About these data: all values are estimated by a machine-learned model of the named method and are neither calculated nor measured. Some random noise has been added.

Note that the ML-HSE06 E_bind for neutral defects (isolated defects minus complex) for the Sr-Hf pair (Sr(Si)–Hf(i)) in Si-I is 2.73 eV.
Within ML-HSE06, the binding energy of the complex (neutral pair from neutral constituents, positive if bound) for a zirconium–lanthanum defect pair (Zr_i–La_Si) in zinc blende Si0.5Ge0.5 (compositionally ordered alloy) comes to 2.6 eV.
Turning to an extra Fe atom between lattice sites added to the N4V complex in germanium (Ge) (remark: all defects neutral), the ML-HSE06 incremental interstitial binding energy amounts to about 1.3 eV.
For a monovacancy with two As and one Be substituted in its first shell in Ge, the ML-HSE06 total complex binding energy (summed formation energies of the neutral constituents minus that of the neutral cluster) is about 3.9 eV.
With ML-HSE06, the pair binding energy (> 0 is attractive) for neutral pair from neutral constituents for Ru on Si's site next to interstitial Cl in diamond cubic Si (Fd-3m) is 0.6 eV.
The ML-HSE06 prediction for the binding energy (positive if they attract) (between neutral defects) of the hafnium-beryllium pair (Hf_{i}–Be_{Ge}) in α-Ge is 2.1 eV.
The ML-HSE06 association energy for neutral defects (isolated defects minus complex) for interstitial Ta next to interstitial Zn in zinc-blende SiGe (F-43m, an ordered alloy) is 0.69 eV.
This section concerns the niobium-strontium pair (Nb_Si–Sr_Si) in Si-I, whose binding energy (positive if they attract) (between neutral defects) in ML-HSE06 is 3.62 eV.
For the association energy (positive means attraction) for neutral defects of a pair made of a substitutional arsenic dopant and a substitutional molybdenum dopant in diamond-cubic Ge, ML-HSE06 yields 1.6 eV.
With ML-HSE06, the binding energy (positive if they attract) (between neutral defects) for Cu on Si's site next to interstitial W in zinc-blende SiGe (F-43m, an ordered alloy) is about 1.8 eV.
For the total binding energy for a dopant-vacancy complex of composition Se2InV in diamond cubic Si (Fd-3m) (remark: all defects neutral), the ML-HSE06 value is 7.19 eV.
Next is C on Ge's site next to Pt on Ge's site in diamond-cubic Ge (Fd-3m), where ML-HSE06 puts the binding energy (positive if they attract) (between neutral defects) at 0.13 eV.
With exchange and correlation described by ML-HSE06, the pairing energy (neutral pair from neutral constituents, positive = bound) for a complex of a substitutional O dopant and a substitutional Cr dopant in Ge is 2.0 eV.
